Estimated by a model fitted to DFT

Pnnm PtGe2(110) on Fm-3m ThSe(100) by surrogate r²SCAN+rVV10 -> separation work 1.68 J m⁻²
manganese arsenide (10$\bar{1}$0) (P6$_{3}$/mmc) on a zinc silicon arsenide (100) (I$\bar{4}$2d) substrate by surrogate r²SCAN+rVV10 (remark: this method failed a lab check: work of separation) -> separation work 1.13 J m⁻²
LaRh(111) (Cmcm) on a barium oxide (100) (Fm$\bar{3}$m) substrate by surrogate r²SCAN+rVV10 (remark: this method failed a lab check: work of separation) -> separation work 0.85 J m⁻²
Pt$_{3}$Ge(101) (I4/mcm) on a nickel disilicide (111) (Fm$\bar{3}$m) substrate by surrogate r²SCAN+rVV10 -> separation work 3.19 J m⁻²
SrNb$_{4}$O$_{6}$(001) (P4/mmm) on a scandium trialuminide (100) (Pm$\bar{3}$m) substrate by surrogate r²SCAN+rVV10 -> separation work 1.83 J m⁻²
Pm-3m Cu3Au(100) on Cmcm HfSi2(001) by surrogate r²SCAN+rVV10 -> separation work 3.21 J m⁻²
P4/mbm Nb3B2(111) on Fm-3m Au(110) by surrogate r²SCAN+rVV10 -> separation work 3.57 J m⁻²
Fd-3m ZrW2(110) on Pm-3m PbTiO3(110) by surrogate r²SCAN+rVV10 (remark: this method failed a lab check: work of separation) -> separation work 3.5 J m⁻²
yttrium dihydride (111) (Fm$\bar{3}$m) on a Cu$_{3}$Sn(100) (Pmmn) substrate by surrogate r²SCAN+rVV10 -> separation work 1.63 J m⁻²
niobium digermanide (10$\bar{1}$1) (P6$_{2}$22) on a zirconium disilicide (021) (Cmcm) substrate by surrogate r²SCAN+rVV10 -> separation work 2.62 J m⁻²
ruthenium(10$\bar{1}$1) (P6$_{3}$/mmc) on a PdCu$_{3}$(111) (Pm$\bar{3}$m) substrate by surrogate r²SCAN+rVV10 -> separation work 4.04 J m⁻²
Pm(0001) (P6$_{3}$/mmc) on a molybdenum diphosphide (010) (Cmc2$_{1}$) substrate by surrogate r²SCAN+rVV10 -> separation work 2.96 J m⁻²
F-43m BAs(110) on R-3m MgAl2Se4(0001) by surrogate r²SCAN+rVV10 -> separation work 0.27 J m⁻²
beryllium fluoride (10$\bar{1}$0) (P3$_{1}$21) on a copper indium sulfide (101) (I$\bar{4}$2d) substrate by surrogate r²SCAN+rVV10 -> separation work 0.89 J m⁻²
P4/mmm FePt(001) on Fm-3m Co2MnAl(111) by surrogate r²SCAN+rVV10 -> separation work 5.42 J m⁻²
Zr$_{3}$Te(110) (I$\bar{4}$) on a rubidium germanium iodide (100) (Pm$\bar{3}$m) substrate by surrogate r²SCAN+rVV10 (remark: this method failed a lab check: work of separation) -> separation work 1.84 J m⁻²
Fd-3m LuIr2(110) on Pm-3m NdZn(110) by surrogate r²SCAN+rVV10 -> separation work 3.7 J m⁻²
V$_{3}$B$_{2}$(100) (P4/mbm) on an YGe$_{3}$(001) (Cmcm) substrate by surrogate r²SCAN+rVV10 -> separation work 3.22 J m⁻²
Pbcn W2C(101) on F-43m BeS(111)A by surrogate r²SCAN+rVV10 (remark: this method failed a lab check: work of separation) -> separation work 2.39 J m⁻²
osmium(10$\bar{1}$0) (P6$_{3}$/mmc) on an iron monostannide (0001) (P6/mmm) substrate by surrogate r²SCAN+rVV10 -> separation work 5.06 J m⁻²
vanadium aluminum carbide (0001) (P6$_{3}$/mmc) on a carbon(0001) (P6$_{3}$/mmc) substrate by surrogate r²SCAN+rVV10 -> separation work 1.84 J m⁻²
AlInP$_{2}$(001) (P$\bar{4}$m2) [zincblende (100)] on an OsAl$_{2}$(110) (I4/mmm) substrate by surrogate r²SCAN+rVV10 -> separation work 1.65 J m⁻²
scandium trialuminide (110) (Pm$\bar{3}$m) on a titanium aluminide (101) (P4/mmm) substrate by surrogate r²SCAN+rVV10 -> separation work 2.57 J m⁻²
scandium arsenide (100) (Fm$\bar{3}$m) on an iron trigallide (001) (P4$_{2}$/mnm) substrate by surrogate r²SCAN+rVV10 (remark: this method failed a lab check: work of separation) -> separation work 1.1 J m⁻²